Approximate values from a learned model for materials that may not exist (not simulated directly).

| formula | symmetry | case | theory | remark | result |
|---|---|---|---|---|---|
| monoclinic InAl$_{2}$P$_{3}$ | Cc | H interstitial (H$_{\mathrm{i}}$) | an ML model of the study of a defect (r2SCAN, against HSE06's band edges) | further charges may be stable | E$_{form}$ (mid-gap Fermi level, growth conditions favoring the defect) 1.9 eV |
| SiC6P2H18Cl4 | P21/c | - | ML-r2SCAN+rVV10 | - | enthalpy of formation -0.4 eV per atom |